Surrogate-model predictions

formula  method  remark  work of separation [J m⁻²]
V3Sn(111)/Th3N4(0001) stack  ML-predicted r2SCAN+rVV10  this method failed a lab check: work of separation  3.19
Zr2Si(211)/Mo2GaC(0001) stack  ML-predicted r2SCAN+rVV10  -  4.7
monoclinic MoO2(010)/BaSb2O6(11-20) stack  ML-predicted r2SCAN+rVV10  this method failed a lab check: work of separation  2.03
spinel-type MgGa2O4(001)/Ag(111) interface  ML-predicted r2SCAN+rVV10  this method failed a lab check: a work of adhesion's change between two substrates  0.64
TiGe2(111)/SrCaSn(100) stack  ML-predicted r2SCAN+rVV10  this method failed a lab check: work of separation  1.19
hexagonal NbN(10-10)/VRh3(111) stack  ML-predicted r2SCAN+rVV10  -  2.86
C2/m Ni3Sn4(20-1) on P-62m Pt2Ge(10-11)  ML-predicted r2SCAN+rVV10  -  2.59
Co2Si(100)/NbTe4(110) stack  ML-predicted r2SCAN+rVV10  -  2.28
P6/mmm CoSn(10-10) on P4/nmm LaOF(001)  ML-predicted r2SCAN+rVV10  this method failed a lab check: work of separation  1.02
MgBr2(0001)/YI3(0001) stack  ML-predicted r2SCAN+rVV10  -  0.17
CrSb(10-10)/Nb3Se4(10-10) stack  ML-predicted r2SCAN+rVV10  -  1.03
Nb5Se4(100)/Nb3S4(10-10) stack  ML-predicted r2SCAN+rVV10  -  1.76
P4132 Ta3Al2C(100) on P42/nmc HfO2(100)  ML-predicted r2SCAN+rVV10  this method failed a lab check: work of separation  2.13
TaSi2(0001)/Sr3P2O8(0001) stack  ML-predicted r2SCAN+rVV10  this method failed a lab check: work of separation  0.78
Pm-3m LaSn3(100) on P4/mmm FeNi(001)  ML-predicted r2SCAN+rVV10  -  2.69
Pd(111) on W2C(101) (ζ-Fe2N structure)  ML-predicted r2SCAN+rVV10  this method has passed no lab check, and failed one on pairs that react  4.27